According to ML-DD-RSH-CAM, a Fe substitutional on Mg in monoclinic dibarium magnesium disilicate (remark: further charges may be stable) has a (−/0) thermodynamic transition level above the valence band edge of 7.55 eV.
At the ML-DFT (r2SCAN) level, Al4As3P (space group P-43m) (temperature: 300) shows a κ_L (avg., isotopically pure, 300 K, r2SCAN-BTE) of 67 W/m-K.
At the ML-r2SCAN+U level, BaPa2O6 (space group Pnma) shows a hole mass of 2.78 m_e.
At the ML model of a learned potential level, glassy Si0.68Sc0.19Y0.08Ti0.05O1.86 shows a density ρ of 2.68 g cm⁻³.
At the ML-r2SCAN+rVV10 level, the (0001) Ag2Pt3TiSe6 surface (space group P-3m1) shows a work function of 4.75 eV.
According to ML-r2SCAN and r2SCAN+rVV10, K2SrCdSb2 (space group Pmc21) has a static dielectric constant ε_0 of 14.3.
According to ML-DFT (r2SCAN), AgIr2Te4 (space group Fd-3m) has a rigidity modulus of 20.6 GPa.
At the ML-DFT (r2SCAN) level, the (11-1) Mg3Cd3HgSeO6 surface (space group Cm) shows a VBM depth below vacuum of 5.63 eV.
According to ML-r2SCAN+rVV10, the 1L Bi2Se3/Zn(10-10) interface has an unrelaxed work of adhesion of 0.42 J/m².
At the ML-DFT (r2SCAN) level, the (110) HfCuSiAs surface (space group P4/nmm) shows a work function of 4.25 eV.
At the ML-hybrid DFT (HSE06) level, CsVF5 (space group C2/c) shows an estimated energy band gap of 3.64 eV.
At the ML-DFT (r2SCAN) level, ZrTi6Mo2 (space group P-3m1) shows a plasma frequency of 3.02 eV.
According to ML-r2SCAN+rVV10, the (10-13) Na3Nb2O4 surface (space group P-3m1) has a work function of 2.62 eV.
According to ML-r2SCAN+rVV10, a neutral missing Zn atom in Cd2ZnTe3 (space group Cc) (Zn-rich) has an E_form of 2.63 eV.
At the ML-r2SCANh level, ZnFe2S4 (space group Ama2) shows a high-frequency dielectric constant ε_∞ of 6.79.
At the ML-DFT (r2SCAN) level, Rb2PtF6 (space group P-3m1) shows a static dielectric constant ε_0 of 5.44.